Machine-learning estimates, not calculations

Calculations on Pnma Nb2C(100) on P63/mmc AlTi4N3(0001) with ML-r2SCAN+rVV10 yield a work of separation of 3.62 J/m².
Calculations on CsAu(110)/NdAlO3(11-20) with ML-r2SCAN+rVV10 yield a work of separation of 0.56 J/m².
Calculations on Mo2B(001)/TlCl(110) with ML-r2SCAN+rVV10 (remark: this method failed a lab check: work of separation) yield a work of separation of 1.39 J/m².
With ML-r2SCAN+rVV10, we obtain for CoGa3(001)/AlSb(100) (remark: this method failed a lab check: work of separation) a work of separation of 2.13 J/m².
Calculations on the Ru-terminated caesium chloride-structured RuSi(111)/Ca(001) interface with ML-r2SCAN+rVV10 (remark: this method has passed no lab check, and failed one on pairs that react) yield a work of separation of 2.76 J/m².
With ML-r2SCAN+rVV10, we obtain for Ta2GaC(0001)/TiTc(110) a work of separation of 5.63 J/m².
With ML-r2SCAN+rVV10, we obtain for the CuAl2-structured Ni2B(112)/Y(0001) interface (remark: this method has passed no lab check, and failed one on pairs that react) a work of separation of 4.05 J/m².
With ML-r2SCAN+rVV10, we obtain for Pnma ScAlO3(110) on Pnma SrCaGe(100) a work of separation of 1.6 J/m².
Calculations on HfSe3(10-1)/tetragonal HfO2(100) with ML-r2SCAN+rVV10 yield a work of separation of 0.87 J/m².
With ML-r2SCAN+rVV10, we obtain for P213 PtAl(111) on P4/mmm FePd(101) a work of separation of 3.37 J/m².
With ML-r2SCAN+rVV10, we obtain for Hf5Si3(0001)/Ag2BaSnS4(010) (remark: this method failed a lab check: work of separation) a work of separation of 2.59 J/m².
With ML-r2SCAN+rVV10, we obtain for Al(110)/LiI(110) (remark: this method failed a lab check: work of separation) a work of separation of 0.3 J/m².